# Values estimated by a neural network for known or invented materials (not first-principles results)

We ran ML-r²SCAN on the LuMo/ZrO₂ interface, interfacial oxygen 4.5 nm⁻² (remark: a learned potential made the glass; this method failed a lab check) and found that its effective work function is 3.5 eV.
We ran an ML model of a learned potential on amorphous Se-Sb-As (14 at.% Sb and 5 at.% As, balance Se) and found that its density is 4.6 g/cm³.
We ran ML-r²SCAN on trigonal In₂Ag₂MgSr (P3̄m1) and found that its plasma frequency is 5.4 eV.
When La₂O₃ (0001) (P3̄m1) on WSi₂ (001) (I4/mmm) is calculated with ML-r²SCAN+rVV10 (remark: this method failed a lab check), the work of separation is 1.7 J/m².